Estimates, from a fitted model

# ML-estimated refraction index; ML-estimated thermal conductivity κ [W/mK]; ML-estimated electronic permittivity
Y(RbS)$_{3}$ = 1.9, 1.10, 3.56
Ga0.0744Al0.8556O = 1.9, 7.5, 3.55
Li$_{2}$H$_{8}$S$_{2}$O$_{7}$F$_{8}$ = 1.4, 0.86, 1.95
Y4Be2ZnSO12 = 1.8, 2.67, 3.24
Zn0.9566Cd0.0503Te0.945Sb0.049 = 2.8, 4.73, 7.5
Ba$_{2}$B$_{5}$BrSe$_{9}$ = 2.3, 1.06, 5.1
Ca$_{1.03}$Mn$_{0.84}$Mg$_{0.115}$Ga$_{0.015}$C$_{1.84}$Li$_{0.16}$O$_{6}$ = 1.7, 3.47, 2.88
CaIF = 1.8, 2.33, 3.34
Li$_{3}$Tl$_{3}$Ga$_{2}$F$_{12}$ = 1.6, 1.04, 2.56
(NH$_{4}$)$_{2}$Cd$_{2}$(TeO$_{4}$)$_{3}$ = 1.8, 0.83, 3.33
Al$_{0.8}$Ga$_{0.2}$N = 2.1, 27.3, 4.32
NaOCl = 1.6, 1.71, 2.51
Ca$_{0.38}$Sr$_{0.31}$Mg$_{0.031}$Ba$_{0.279}$F$_{2}$ = 1.5, 1.84, 2.13
YZn$_{4}$SiP$_{5}$ = 3.4, 2.75, 10.7
K$_{2}$CaMo$_{2}$O$_{8}$ = 1.7, 1.84, 2.98
Cd$_{0.34}$Mg$_{0.66}$Te = 2.4, 2.00, 5.6
Na$_{4}$Mn$_{5}$O$_{12}$ = 2.2, 4.09, 4.57
HoK$_{4}$NO$_{3}$S = 1.8, 1.12, 3.10
FePbO$_{3}$ = 2.9, 4.03, 7.5
CaH6Br2N2 = 1.7, 1.57, 2.89
SrMg(CO$_{3}$)$_{2}$ = 1.6, 3.14, 2.61
HgI$_{4}$O$_{2}$ = 2.8, 0.74, 7.1
SrCoO$_{2}$ = 2.0, 3.43, 4.03
K$_{2}$CuBr$_{4}$(H$_{2}$S)$_{2}$ (space group P4$_{2}$/mnm) = 1.8, 0.71, 3.19
Ba$_{3}$SrNb$_{2}$Ga$_{12}$O$_{27}$ = 1.9, 1.57, 3.45
Na$_{0.06}$Li$_{0.94}$HO = 1.5, 4.96, 2.19
Ba$_{2}$FeGe$_{2}$O$_{7}$ = 1.7, 2.10, 3.03
(NH$_{4}$)$_{2}$Sr$_{2}$(SO$_{4}$)$_{3}$ = 1.6, 0.92, 2.58
NaYRu2O6 = 2.4, 3.21, 8.5
KGdHI3O10 = 1.9, 0.98, 3.66
Ba$_{5}$MgMn$_{2}$O$_{12}$Se = 2.0, 1.61, 4.05
CaMg$_{0.9}$Fe$_{0.1}$SiO$_{4}$ = 1.6, 2.94, 2.66